Properties predicted by machine learning (not simulated directly).

ScPtGe2Al (Imm2) by ML-DFT (r2SCAN) → Im ε_inter at ħω = 1.25 eV 26.9
AlSn2Bi (Fm-3m) by ML-r²SCAN+rVV10 → Im ε_inter at ħω = 1.25 eV 43.6